{"compound": "Hf1 O6 Rh1 Sr2", "space_group": "Cmmm", "method": "ML-r²SCAN", "formation energy from the elements [eV atom⁻¹]": -2.74}
{"compound": "Cu2 Ge3 P3 Pd4 Sr3", "space_group": "I4/mmm", "method": "ML-r²SCAN", "formation energy from the elements [eV atom⁻¹]": -0.73}